Estimates for ideal, clean interfaces

surrogate r²SCAN+rVV10 gives cubic SrTiO3(100) on a tetragonal AgAlS2(101) substrate a work of separation per unit area of 0.88 J/m2. surrogate r²SCAN+rVV10 gives cubic Al(111) on a cubic Ca3SnO(110) substrate (remark: this method failed a lab check: work of separation) a work of separation per unit area of 1.07 J/m2. surrogate r²SCAN+rVV10 predicts that TiSi2(001) (Cmcm) on a rhombohedral AlF3(01-12) substrate (remark: this method failed a lab check: work of separation) has a work of separation per unit area of 0.42 J/m2. surrogate r²SCAN+rVV10 predicts that cubic NbO(100) on a TiSi2(010) (Fddd) substrate has a work of separation per unit area of 3.24 J/m2. surrogate r²SCAN+rVV10 gives I4/mmm Ba2PbO4(001) on P42/mnm MgF2(100) a work of separation per unit area of 0.57 J/m2. surrogate r²SCAN+rVV10 predicts that rhombohedral CdCl2(0001) on a trigonal CaMg2As2(0001) substrate has a work of separation per unit area of 0.26 J/m2. surrogate r²SCAN+rVV10 predicts that orthorhombic Y4C5(100) on a cubic HfO2(111) substrate (remark: this method failed a lab check: work of separation) has a work of separation per unit area of 1.54 J/m2. surrogate r²SCAN+rVV10 gives tetragonal Pt2Si(112) on a rhombohedral KDyS2(10-14) substrate (remark: this method failed a lab check: work of separation) a work of separation per unit area of 1.06 J/m2. surrogate r²SCAN+rVV10 gives monoclinic As2Se3(010) on an orthorhombic InS(010) substrate a work of separation per unit area of 0.27 J/m2. surrogate r²SCAN+rVV10 predicts that P63/mmc WS2(0001) on R-3 ZnPdF6(0001) has a work of separation per unit area of 0.37 J/m2. surrogate r²SCAN+rVV10 predicts that Im-3m Na(111) on Fm-3m Au(111) has a work of separation per unit area of 1.57 J/m2. surrogate r²SCAN+rVV10 gives tetragonal Bi2O2Te(112) on a tetragonal CuBS2(101) substrate a work of separation per unit area of 0.84 J/m2. surrogate r²SCAN+rVV10 predicts that Sn(100)/C(0001) (graphite type) (remark: this method failed its lab check) has an interface separation energy of 0.31 J/m2. surrogate r²SCAN+rVV10 predicts that cubic Mo(100) on a cubic YZn(100) substrate has a work of separation per unit area of 3.77 J/m2. surrogate r²SCAN+rVV10 predicts that tetragonal TiAl(001) on a hexagonal Ti(10-10) substrate has a work of separation per unit area of 4.32 J/m2. surrogate r²SCAN+rVV10 predicts that orthorhombic KAuO2(011) on a tetragonal Bi2O2Te(101) substrate has a work of separation per unit area of 0.6 J/m2. surrogate r²SCAN+rVV10 gives orthorhombic Ni2Ge(100) on an orthorhombic Bi2O2S(021) substrate (remark: this method failed a lab check: work of separation) a work of separation per unit area of 1.21 J/m2. surrogate r²SCAN+rVV10 predicts that Re(0001) on Ta2C(0001) (anti-CdI2 structure) (remark: this method has passed no lab check, and failed one on pairs that react) has an interface separation energy of 5.77 J/m2. surrogate r²SCAN+rVV10 predicts that rhombohedral RbLuO2(10-14) on a cubic CeO2(111) substrate has a work of separation per unit area of 0.97 J/m2. surrogate r²SCAN+rVV10 gives tetragonal In(001) on a hexagonal PdTe(10-11) substrate a work of separation per unit area of 1.53 J/m2. surrogate r²SCAN+rVV10 predicts that cubic LiCl(100) on a monoclinic Bi2In4S9(100) substrate has a work of separation per unit area of 0.2 J/m2. surrogate r²SCAN+rVV10 predicts that TiSi2(010) (Cmcm) on an orthorhombic Ca2Ge(001) substrate (remark: this method failed a lab check: work of separation) has a work of separation per unit area of 1.6 J/m2. surrogate r²SCAN+rVV10 gives cubic VRh3(111) on a cubic Mg2Ge(111) substrate (remark: this method failed a lab check: work of separation) a work of separation per unit area of 2.24 J/m2. surrogate r²SCAN+rVV10 predicts that cubic ZrRu(100) on a hexagonal Ta4AlC3(0001) substrate has a work of separation per unit area of 5.29 J/m2. surrogate r²SCAN+rVV10 gives Be(0001) on Zr-ended SrZrO3(010) (orthorhombic perovskite structure) (remark: this method failed a lab check: a work of adhesion's change between two substrates) an interface separation energy of 1.22 J/m2. surrogate r²SCAN+rVV10 predicts that P6422 TaSi2(10-11) on Pm-3m ErMg(111) has a work of separation per unit area of 3.1 J/m2. surrogate r²SCAN+rVV10 gives orthorhombic NiB(010) on an orthorhombic ZnAs(100) substrate (remark: this method failed a lab check: work of separation) a work of separation per unit area of 1.28 J/m2. surrogate r²SCAN+rVV10 gives cubic BaNbO3(111) on a cubic Na(110) substrate a work of separation per unit area of 0.89 J/m2. surrogate r²SCAN+rVV10 predicts that cubic ScRh3(111) on a cubic LiBr(110) substrate (remark: this method failed a lab check: work of separation) has a work of separation per unit area of 0.79 J/m2. surrogate r²SCAN+rVV10 gives orthorhombic Ag2SO4(011) on a cubic BaSnO3(100) substrate a work of separation per unit area of 1.27 J/m2. surrogate r²SCAN+rVV10 gives orthorhombic FeAs2(010) on a rhombohedral InF3(0001) substrate a work of separation per unit area of 0.32 J/m2. surrogate r²SCAN+rVV10 gives P21/m Ir4Si5(001) on P-62m TaN(10-10) a work of separation per unit area of 3.72 J/m2.